Machine-learning estimates (not first-principles results).

We ran ML-HSE06 on Ti4Cs18O17 (P-1) and found that its estimated band-gap energy is 3.29 eV.
When the (100) surface of Ba3SrTe4 (Cmmm) (from the bulk band edges) is calculated with ML-r2SCAN+rVV10, the ionization energy is 4.60 eV.